Surrogate-model predictions

Compound & Method & Remark & Work of separation [J/m²] \\
\hline
NdMg2(100) [Fd-3m] deposited on AuZn(110) [Pm-3m] & estimated r²SCAN+rVV10 & - & 2.32 \\
Ta2C(01-11) [P-3m1] deposited on Pd4Se(100) [P-421c] & estimated r²SCAN+rVV10 & - & 4.05 \\
Al(111) [Fm-3m] deposited on Sc3InN(100) [Pm-3m] & estimated r²SCAN+rVV10 & - & 2.02 \\
CuAl2(211) [I4/mcm] deposited on MoO2(010) [P21/c] & estimated r²SCAN+rVV10 & - & 1.76 \\
PrPt2(110) [Fd-3m] deposited on Cu(100) [Fm-3m] & estimated r²SCAN+rVV10 & - & 3.02 \\
MoO2(100) [P42/mnm] deposited on LaBi(100) [Fm-3m] & estimated r²SCAN+rVV10 & - & 1.26 \\
Nb(110) [Im-3m] deposited on Nb2O5(001) [C2/c] & estimated r²SCAN+rVV10 & this method failed a lab check: work of separation & 2.61 \\
I-42d ZnSnSb2(110) on F-43m BN(110) & estimated r²SCAN+rVV10 & - & 0.32 \\
C2/m Nb2Se(100) on P4/mmm TiAl(001) & estimated r²SCAN+rVV10 & - & 3.28 \\
CuAu(101) on PbO(001) (litharge structure) & estimated r²SCAN+rVV10 & this method failed a lab check: a work of adhesion's change between two substrates & 0.77 \\
PaIr3(110) [Pm-3m] deposited on PbTiO3(100) [P4mm] & estimated r²SCAN+rVV10 & this method failed a lab check: work of separation & 2.24 \\
NdSb(100) [Fm-3m] deposited on InTaO4(010) [P2/c] & estimated r²SCAN+rVV10 & this method failed a lab check: work of separation & 1.14 \\